Machine-learning estimates, not calculations

[surrogate hybrid DFT (HSE06)] zinc-blende AlAs in F-43m, Ca on Al's site next to interstitial F (remark: shallow levels aren't counted): transition level ε(2-/0) measured down from the CBM = 1.11 eV
[estimated hybrid DFT (HSE06)] zinc-blende indium monophosphide, In vacancy neighboring a Ca dopant on an In site (remark: shallow levels aren't counted): transition level ε(2-/-) measured down from the CBM = 0.33 eV
[ML-hybrid DFT (HSE06)] m-hafnium(IV) oxide, interstitial Ni neighboring an Y dopant on a Hf site (remark: shallow levels aren't counted): transition level ε(3-/2-) measured down from the CBM = 0.04 eV
[ML-hybrid DFT (HSE06)] wurtzite aluminium nitride in P6₃mc, no. 186, C dopant on a N site neighboring a C dopant on an Al site (remark: shallow levels aren't counted): transition level ε(0/+) measured down from the CBM = 4.46 eV
[ML-estimated hybrid DFT (HSE06)] BN in F-43m, C on B's site next to Ca on B's site (remark: shallow levels aren't counted): transition level ε(2-/0) measured down from the CBM = 0.27 eV